Please note that all values here are machine-learned estimates of the indicated method's results, not actual calculations or measurements. Some random noise has been added.

Based on ML-predicted r²SCAN, the segregation energy (dopant energy at the best interface site minus that inside the semiconductor) for one Sn atom in place of a host Si atom sitting between the Pd (fcc) film and the Si (100) surface (remark: an idealized interface) is estimated at -0.6 eV.
For the Fe_i defect placed at the HfSi2-on-Ge (110) interface (remark: an idealized interface), ML-predicted r²SCAN gives the dopant segregation energy (best interface site relative to the semiconductor interior, negative if the interface is preferred) as -3.9 eV.
ML-predicted HSE | diamond-cubic germanium (Fd-3m) containing Cu at an interstitial site attached to a cluster of two Al substituted next to a vacancy | interstitial trapping energy (energy before capture minus energy after, neutral charge states throughout) | 2.63 eV
For the Cl_O-v_Si associate in zircon (ZrSiO₄), ML-predicted HSE gives the binding energy of the complex (neutral pair from neutral constituents, positive = bound) as 8.28 eV.
Applied to a single Na interstitial at the interface of Ti on Si (100) (remark: an idealized interface), ML-predicted r²SCAN gives the solute segregation energy (energy with the dopant at its preferred interface site less that with it in the semiconductor) as -2.46 eV.
With exchange and correlation described by ML-predicted HSE, the complex binding energy (neutral defects, positive means attraction) for a H atom occupying an O lattice site neighboring a Ti interstitial defect (H(O)–Ti(i)) in InGaZnO4 (IGZO) (P2/m, monoclinic, compositionally ordered alloy) is about 0.8 eV.
The ML-predicted HSE prediction for the E_bind (energy released on pairing) for neutral pair from neutral constituents of a boron–nitrogen defect pair (B_i–N_As) in B3 AlAs is about 2.8 eV.
For the E_bind for neutral pair from neutral constituents (positive means attraction) of a nearest-neighbor B_Al–Fe_Al pair in alpha-Al2O3, ML-predicted HSE yields 1.13 eV.
For an extra Cu atom between lattice sites at the interface that SiGe (110) forms with HfIr3 (remark: an idealized interface), we find the ML-predicted r²SCAN segregation energy (negative when the best interface site is more stable than a site inside the semiconductor) to be about -1.27 eV.
For the O self-interstitial complexed with a Zn dopant on a Ti site in antiferrodistortive SrTiO3, the binding energy (neutral pair from neutral constituents, positive means attraction) at the ML-predicted HSE level of theory is about 0.38 eV.
In the ML-predicted r²SCAN description of the CaGe (CrB type)/SiGe (100) interface with one B atom in an interstitial position (remark: an idealized interface), the interfacial dopant segregation energy is -3.23 eV.
With the ML-predicted HSE functional, the pair binding energy (energy cost of separating the pair) for neutral pair from neutral constituents for the (Ru$_\text{i}$ + Pt$_\text{Ge}$) complex in germanium works out to 1.45 eV.
Here the segregation energy (final minus initial energy as the dopant leaves the semiconductor interior for the best interface site) for O at an interstitial site at an interface site in the Cr/SiGe (100) stack (remark: an idealized interface) is given by ML-predicted r²SCAN as -0.6 eV.
The ML-predicted HSE pair binding energy for neutral defects (isolated defects minus complex) for Vac(O)-Sc(Sn) in rutile SnO₂ (P4₂/mnm) is 2.3 eV.
The predicted E_b (isolated defects minus complex) for neutral pair from neutral constituents for the Na_{Mg}–Li_{Mg} center in rock-salt MgO, using ML-predicted HSE, is 0.41 eV.
Note that the ML-predicted r²SCAN minimum segregation energy (interface minus semiconductor interior, at the most favourable site) for substitutional B on the Si site where V4As3 meets Si (111) (remark: an idealized interface) is -0.9 eV.
Going by ML-predicted HSE, the binding energy (positive if they attract) (between neutral defects) for the Sn(Si)–Sc(i) pair in β-N4Si3 (P63/m, No. 176) should be 1.2 eV.
For the IrO2/Si (110) interface with Te at a site normally held by Si (remark: an idealized interface), the interfacial segregation energy expected from ML-predicted r²SCAN is -3.89 eV.
